# Output of a DFT surrogate for possibly hypothetical materials (not calculations)

When cubic RaBaPt(111) (space group F-43m, cubic) is calculated with ML-RPBE, the adsorption energy of O by RPBE is -1.4 eV.